Estimated by a model fitted to DFT

P4/mmm FeNi(001) on top of Fm-3m Cs$_2$PbCl$_6$(100) | ML-estimated r²SCAN+rVV10 (remark: this method failed a lab check: work of separation) | work of interfacial separation: 0.49 J/m2
Im-3m Fe(100) on top of P4$_2$/mnm ZnSb$_2$O$_6$(100) | ML-estimated r²SCAN+rVV10 (remark: this method failed a lab check: work of separation) | work of interfacial separation: 2.7 J/m2
Pnma SrCaGe(100) on Fm-3m CdO(100) | ML-estimated r²SCAN+rVV10 | work of interfacial separation: 1.14 J/m2
Pm-3m NdZn(110) on top of Fd-3m LaMg$_2$(100) | ML-estimated r²SCAN+rVV10 | work of interfacial separation: 1.85 J/m2
I4/mcm W$_5$Si$_3$(100) on top of Cmcm ZrSi(001) | ML-estimated r²SCAN+rVV10 | work of interfacial separation: 2.49 J/m2
Cmcm ScGe$_2$(010) on top of I4/m Nb$_5$Se$_4$(110) | ML-estimated r²SCAN+rVV10 | work of interfacial separation: 1.47 J/m2
Pm-3m Ba$_3$SnO(100) on top of I-42d SiO$_2$(001) | ML-estimated r²SCAN+rVV10 (remark: this method failed a lab check: work of separation) | work of interfacial separation: 2.19 J/m2
Pm-3m ThRh$_3$(100) on top of P4$_2$/mnm CrO$_2$(100) | ML-estimated r²SCAN+rVV10 | work of interfacial separation: 2.54 J/m2
Cmcm ZrSi$_2$(010) on top of P-6m2 MoP(10-10) | ML-estimated r²SCAN+rVV10 | work of interfacial separation: 3.41 J/m2
Fe(110) on CaO(110) (rock salt structure) | ML-estimated r²SCAN+rVV10 (remark: this method failed a lab check: a work of adhesion's change between two substrates) | work of separation (WoS): 1.78 J/m2
R-3m HgIn(10-14) on P63/mmc Zr(10-11) | ML-estimated r²SCAN+rVV10 | work of interfacial separation: 2.6 J/m2
P6/mmm NdGa2(10-12) on Cmce LaOS(201) | ML-estimated r²SCAN+rVV10 (remark: this method failed a lab check: work of separation) | work of interfacial separation: 1.87 J/m2
P63/mcm Mn5Ge3(10-10) on Fm-3m Ca(100) | ML-estimated r²SCAN+rVV10 | work of interfacial separation: 1.93 J/m2
Fm-3m Co2MnGa(110) on Fm-3m ThO2(111) | ML-estimated r²SCAN+rVV10 (remark: this method failed a lab check: work of separation) | work of interfacial separation: 1.18 J/m2
P6$_3$/mmc Ru(0001) on top of Fm-3m Co$_2$MnGe(110) | ML-estimated r²SCAN+rVV10 | work of interfacial separation: 4.8 J/m2
P6/mmm CoSn(0001) on top of P4$_2$/mnm IrO$_2$(100) | ML-estimated r²SCAN+rVV10 | work of interfacial separation: 3.18 J/m2